{"formula": "Li2MgC3", "sg": "P-4n2", "xc": "ML-r2SCAN shifted to the HSE06 gap", "589 nm absorption coefficient due to k-conserving transitions [per μm]": 0.0}
{"formula": "Sn2(TeO4)2(SeO4)", "sg": "Cc", "xc": "ML-r2SCAN shifted to the HSE06 gap", "589 nm absorption coefficient due to k-conserving transitions [per μm]": 0.0}
{"formula": "LiAgAt2", "sg": "P3m1", "xc": "ML-r2SCAN shifted to the HSE06 gap + SOC", "589 nm absorption coefficient due to k-conserving transitions [per μm]": 3.1}
{"formula": "Ag4NiTeO6", "sg": "Cm", "xc": "ML-r2SCAN+U shifted to the HSE06 gap", "589 nm absorption coefficient due to k-conserving transitions [per μm]": 2.6}